Rough figures, taken from calculations and perturbed at random

quartz-type GeO2, nearest-neighbor pair of the O vacancy and an Al_Ge substitution by approximate HSE06 -> ε(0/-1) referenced to the valence band edge 3.36 eV
beta-Ga2O3 [C2/m], nearest-neighbor pair of S in place of one O atom and a Cl_O substitution by approximate HSE06 -> binding energy (attraction positive) for Cl_O(+1) + S_O(+2) → Cl_O–S_O(+3) 0.22 eV
4H-SiC [P63mc], one P atom in place of a host Si atom in the first coordination shell of F on the C sublattice by approximate HSE06 -> +2/+1 transition level relative to the CBM (downward) 1.63 eV
wurtzite GaN, single Fe atom replacing Ga adjacent to the Li-on-Ga substitution by approximate HSE06 -> binding energy associated with Fe_Ga(0) + Li_Ga(0) → Fe_Ga–Li_Ga(0) 0.91 eV
sphalerite ZnTe, Cl-on-Te substitution with Cl at a site normally held by Te as its nearest neighbour by approximate HSE06 (remark: the host may rearrange around Cl_Te–Cl_Te(-2); the host may rearrange around Cl_Te(-1)) -> binding energy of the pair in charge state -2 -0.36 eV
cubic Y2O3 [Ia-3], one Ca atom in place of a host Y atom next to a single Al atom replacing Y by approximate HSE06 (remark: the host may rearrange around Al_Y–Ca_Y(+1); the host may rearrange around Ca_Y(+1)) -> binding energy (positive if they attract) (Fermi level at the host's own trapped hole's level) 0.28 eV
α-Al2O3, 1NN complex of the N-on-O substitution with a single Ge atom replacing Al by approximate HSE06 -> complex binding energy, Ge_Al(+1) + N_O(-1) → Ge_Al–N_O(0) 1.15 eV
polar orthorhombic HfO2 [Pca21], titanium replacing a hafnium atom paired with an oxygen interstitial by approximate HSE06 (remark: the host may rearrange around O_i(+2)) -> binding energy of the complex formed via Ti_Hf(0) + O_i(+2) → Ti_Hf–O_i(+2) 0.31 eV
cubic CaF2, Y_Ca substitution paired with a H interstitial by approximate HSE06 (remark: Y_Ca–H_i(+2) is lower with its parts further apart) -> position of the +2/0 level above the VBM 5.35 eV
alpha-SnO, substitutional F on the O sublattice next to N on the O site by approximate HSE06 -> complex binding energy with E_F at mid-gap 0.13 eV
diamond cubic Si [Fd-3m], complex of a single Au atom replacing Si and substitutional Se on the Si site at nearest-neighbour separation by approximate HSE06 -> pair binding energy (Au_Si(0) + Se_Si(+1) → Au_Si–Se_Si(+1)) 1.61 eV
Hf0.5Zr0.5O2 in hafnia's polar orthorhombic form, with Hf and Zr in alternate (001) planes, substitutional F on the O sublattice next to N on the O site by approximate HSE06 -> binding energy (positive if they attract) (F_O(+1) + N_O(+3) → F_O–N_O(+4)) -0.44 eV
germanium, interstitial Cu atom carrying total charge +1 by approximate r2SCAN (remark: The lowest form's or the saddle's largest moves, in the smaller cell and then in HSE06, add up to over 0.8 Å, so HSE06's value is less sure) -> migration barrier (in all three dimensions) 0.26 eV
zinc-blende InP [F-43m], N on P's site next to a vacancy of P by approximate HSE06 -> +3/+1 charge-state transition energy above the VBM -0.01 eV
MgO [Fm-3m], P interstitial in charge state +3, rock-salt by approximate HSE06 -> migration enthalpy (in all three dimensions) 2.22 eV
zircon, ZrSiO4, complex of one Y atom in place of a host Zr atom and substitutional F on the O site at nearest-neighbour separation by approximate HSE06 -> binding energy (positive if they attract) (F_O(+1) + Y_Zr(0) → F_O–Y_Zr(+1)) 0.1 eV
GaSb [F-43m], interstitially diffusing Hf in charge state +1, zinc-blende, unpaired electrons: 3 by approximate r2SCAN (remark: If the spin changes on the way, to 1 unpaired electrons, the barrier in r2SCAN could be as low as 1.19 eV) -> kinetic barrier to long-range diffusion (in all three dimensions) 1.9 eV
bixbyite In2O3, nearest-neighbor pair of a vacant In site and Zn at an In site by approximate HSE06 (remark: the host may rearrange around Zn_In–v_In(0)) -> ε(0/-1) measured down from the conduction band edge 0.94 eV
beta-Si3N4 [P63/m], Hf on Si's site next to P on Si's site by approximate HSE06 -> defect-pair binding energy for Hf_Si(0) + P_Si(+1) → Hf_Si–P_Si(+1) 0.44 eV
wurtzite AlN, complex of germanium substituting for aluminum and a nitrogen vacancy by approximate HSE06 -> neutral-state association energy 2.68 eV
Si2N2O [Cmc21], As migration by the interstitial mechanism, orthorhombic, charge -1 by approximate r2SCAN -> hopping barrier for long-range diffusion (along [0 0 1]) 0.56 eV
bulk 2H-WS2, O on S's site next to Re on W's site by approximate HSE06 (remark: at or just beyond a band edge in HSE06) -> transition level above valence band (0/-1) 1.66 eV
α-quartz SiO2 [P3221], Ge on Si's site next to N on O's site by approximate HSE06 -> binding energy (positive if they attract) (Fermi level at the conduction band's bottom) -0.16 eV
bulk hexagonal BN, boron substituting for nitrogen paired with a silicon atom occupying a boron site by approximate HSE06 -> transition level above valence band (+1/0) 2.17 eV
hexagonal La2O3, +3 state of interstitially diffusing Fe, unpaired electrons: 5 by approximate r2SCAN (remark: The lowest form's or the saddle's largest moves, in the smaller cell and then in HSE06, add up to over 0.8 Å, so HSE06's value is less sure) -> hopping barrier for long-range diffusion (within the (0 0 1) plane) 0.95 eV
monoclinic ZrO2, C substituting for O paired with a Nb atom occupying a Zr site by approximate HSE06 -> association energy for C_O(-2) + Nb_Zr(0) → C_O–Nb_Zr(-2) 0.63 eV
CdTe, Ti_Cd + V_Cd complex in charge state 0, zinc-blende by approximate r2SCAN -> rate-limiting migration barrier (in all three dimensions) 1.45 eV
wurtzite ZnO [P63mc], Sn on the Zn site next to a V_Zn vacancy by approximate HSE06 -> binding energy (Fermi level at the conduction band's bottom) 1.85 eV
wurtzite BeO, single F atom replacing O paired with one F atom in place of a host O atom at nearest-neighbour distance by approximate HSE06 (remark: F_O–F_O(-3) may not be converged) -> -2/-3 ionization level above the VBM 8.97 eV
Cu [Fm-3m], Mo hopping via vacancies, fcc, on Cu's site, paired with a vacancy of Cu by approximate r2SCAN -> hopping barrier for long-range diffusion (in all three dimensions) 0.59 eV
Si2Ti [No. 70], Ti-vacancy-assisted migration of Ti-site vanadium, C54 by approximate r2SCAN meta-GGA -> migration barrier (along [0 1 1]) 4.15 eV
Mo [Im-3m], mobile interstitial B, bcc by approximate r2SCAN -> migration barrier (in all three dimensions) 1.26 eV